Estimates, from a fitted model

# ML-estimated enthalpy of formation ΔH_f [eV/atom]
Al4 O4 Si1 is -2.5
Eu3 Ga5 O22 Sb4 is -2.4
LiGaH₄ (lithium tetrahydridogallate) is -0.14
Ag3 F1 S1 is -0.51
Gd3Ga8Sn2Br3O19 is -2.4
CuSn2 is -0.05
H4 O10 Si1 Te2 is -1.5
P1 S2 Sb1 Sr1 is -1.1